# Approximate values from a learned model for materials that may not exist (not first-principles results)

Formula & Method & Remark & Work of separation [J/m²] \\
\hline
Cu(111)/TiAl-terminated antiperovskite-structured Ti$_3$AlN(001) & ML-r2SCAN+rVV10 & this method failed a lab check & 3.22 \\
CuZn(110) on NaCl(110) (rock salt structure) & ML-r2SCAN+rVV10 & this method failed a lab check & 0.42 \\
Cu(111)/Hf-terminated orthorhombic perovskite-structured SrHfO$_3$(010) & ML-r2SCAN+rVV10 & this method failed a lab check & 1.17 \\
Na(110)/wurtzite-structured GaN(11$\bar{2}$0) & ML-r2SCAN+rVV10 & this method failed a lab check & 0.95 \\
W(110)/scheelite-structured LiYF$_4$(112) & ML-r2SCAN+rVV10 & this method failed a lab check & 0.69 \\
Rh(001)/MnP-structured NiGe(210) & ML-r2SCAN+rVV10 & this method failed a lab check & 3.78 \\
Tl(0001)/monoclinic tungsten trioxide-structured WO$_3$(001) & ML-r2SCAN+rVV10 & this method failed a lab check & 0.70 \\
Ca(111)/rhombohedral MoB2-structured MoB$_2$(01$\bar{1}$2) & ML-r2SCAN+rVV10 & this method failed a lab check & 2.64 \\
Ni(001)/TiSi-terminated Mn5Si3-structured Ti$_5$Si$_3$(10$\bar{1}$1) & ML-r2SCAN+rVV10 & this method failed a lab check & 4.41 \\
W(110)/tugarinovite-structured MoO$_2$($\bar{1}$01) & ML-r2SCAN+rVV10 & this method failed a lab check & 3.02 \\
Rh(111) on Mg-ended KMgF3(001) (cubic perovskite structure) & ML-r2SCAN+rVV10 & this method failed a lab check & 0.63 \\
Ir(111)/thortveitite-structured Y$_2$Si$_2$O$_7$(111) & ML-r2SCAN+rVV10 & this method failed a lab check & 1.04 \\